Estimated by a model fitted to DFT

Ho(101̄0) [P6₃/mmc]/TiN(100) [Fm3̄m] junction by estimated r2SCAN+rVV10 → ideal work of separation 2.42 J m⁻²
P6/mmm TiB2(10-11) on P63/mmc NbSe2(0001) by estimated r2SCAN+rVV10 → ideal work of separation 1.26 J m⁻²
ScAl₃(100) [Pm3̄m]/SrCaGe(001) [Pnma] junction by estimated r2SCAN+rVV10 (remark: this method failed a lab check: work of separation) → ideal work of separation 1.31 J m⁻²
Bi₂Se₃(0001) [R3̄m]/SrV₂O₆(100) [Pnma] junction by estimated r2SCAN+rVV10 → ideal work of separation 0.17 J m⁻²
Mg(0001) [P6₃/mmc]/ZrB₂(101̄1) [P6/mmm] junction by estimated r2SCAN+rVV10 → ideal work of separation 2.1 J m⁻²
Ta(100) [Im3̄m]/CaI₂(0001) [P3̄m1] junction by estimated r2SCAN+rVV10 (remark: this method failed a lab check: work of separation) → ideal work of separation 0.31 J m⁻²
ZrN(100) [Fm3̄m]/BaZrO₃(100) [Pm3̄m] junction by estimated r2SCAN+rVV10 (remark: this method failed a lab check: work of separation) → ideal work of separation 1.44 J m⁻²
Ru(0001) [P6₃/mmc]/LiF(100) [Fm3̄m] junction by estimated r2SCAN+rVV10 (remark: this method failed a lab check: work of separation) → ideal work of separation 0.34 J m⁻²
K₂SnCl₆(100) [Fm3̄m]/Ba₃SiO₅(001) [I4/mcm] junction by estimated r2SCAN+rVV10 → ideal work of separation 0.66 J m⁻²
TaB₂(101̄2) [P6/mmm]/InAs(100) [F4̄3m] junction by estimated r2SCAN+rVV10 (remark: this method failed a lab check: work of separation) → ideal work of separation 2.61 J m⁻²
Cu(111) on WSi-ended W5Si3(110) (W5Si3 structure) by estimated r2SCAN+rVV10 (remark: this method has passed no lab check, and failed one on pairs that react) → ideal work of separation 3.85 J m⁻²
P63/mmc Er(10-11) on Fm-3m TbAs(100) by estimated r2SCAN+rVV10 → ideal work of separation 2.43 J m⁻²
Pd₃Sn(100) [Pm3̄m]/BiOBr(001) [P4/nmm] junction by estimated r2SCAN+rVV10 (remark: this method failed a lab check: work of separation) → ideal work of separation 0.81 J m⁻²
Pt(111)/scheelite-type CaWO₄(001) by estimated r2SCAN+rVV10 (remark: this method failed a lab check: a work of adhesion's change between two substrates) → ideal work of separation 0.59 J m⁻²
Ti₂AlC(0001) [P6₃/mmc]/ScPd₃(100) [Pm3̄m] junction by estimated r2SCAN+rVV10 → ideal work of separation 4.6 J m⁻²
Ru(101̄1) [P6₃/mmc]/Zr₂Ni(101) [I4/mcm] junction by estimated r2SCAN+rVV10 → ideal work of separation 5.45 J m⁻²
TaTe₂(201̄) [C2/m]/AlTi₄N₃(0001) [P6₃/mmc] junction by estimated r2SCAN+rVV10 → ideal work of separation 2.09 J m⁻²
Fm-3m Cu(110) on I4mm BaSrTi2O6(100) [perovskite (110)] by estimated r2SCAN+rVV10 (remark: this method failed a lab check: work of separation) → ideal work of separation 1.04 J m⁻²
CoGa₃(100) [P4₂/mnm]/WSe₂(0001) [P6₃/mmc] junction by estimated r2SCAN+rVV10 (remark: this method failed a lab check: work of separation) → ideal work of separation 0.68 J m⁻²
KNdS₂(101̄1) [R3̄m]/MgCl₂(0001) [P3̄m1] junction by estimated r2SCAN+rVV10 → ideal work of separation 0.17 J m⁻²
Ni(111) on VN(001) (rock salt structure) by estimated r2SCAN+rVV10 (remark: this method has passed no lab check, and failed one on pairs that react) → ideal work of separation 2.84 J m⁻²
K(110)/γ-LiAlO2-type LiAlO₂(100) by estimated r2SCAN+rVV10 (remark: this method failed a lab check: a work of adhesion's change between two substrates) → ideal work of separation 0.31 J m⁻²
Ni(001)/TaN(101̄1) (ε-TaN type) by estimated r2SCAN+rVV10 (remark: this method has passed no lab check, and failed one on pairs that react) → ideal work of separation 3.81 J m⁻²
Immm V3B4(001) on I4/mmm Ba2ZrO4(001) by estimated r2SCAN+rVV10 (remark: this method failed a lab check: work of separation) → ideal work of separation 1.61 J m⁻²
MoN(112̄0) [P6₃mc]/TiSb₂(110) [I4/mcm] junction by estimated r2SCAN+rVV10 → ideal work of separation 2.79 J m⁻²
I41md TaAs(103) on P-3m1 Sc2C(01-11) by estimated r2SCAN+rVV10 → ideal work of separation 2.18 J m⁻²
Ni₅Ge₃(110) [C2]/LiPd(0001) [P6̄m2] junction by estimated r2SCAN+rVV10 → ideal work of separation 2.62 J m⁻²
Zr(0001)/orthorhombic perovskite-type NaTaO₃(001) by estimated r2SCAN+rVV10 (remark: this method failed a lab check: a work of adhesion's change between two substrates) → ideal work of separation 2.3 J m⁻²
P4/mmm FePd(101) on P4/nmm InBi(102) by estimated r2SCAN+rVV10 → ideal work of separation 1.76 J m⁻²
Tb₂O₂Te(102) [I4/mmm]/Li₂PdO₂(001) [Immm] junction by estimated r2SCAN+rVV10 → ideal work of separation 1.18 J m⁻²
P6/mmm ThIr5(0001) on Fm-3m ScB12(111) by estimated r2SCAN+rVV10 → ideal work of separation 6.47 J m⁻²
Mo(110)/Fe2P-type Pd₂Si(112̄1) by estimated r2SCAN+rVV10 (remark: this method has passed no lab check, and failed one on pairs that react) → ideal work of separation 3.97 J m⁻²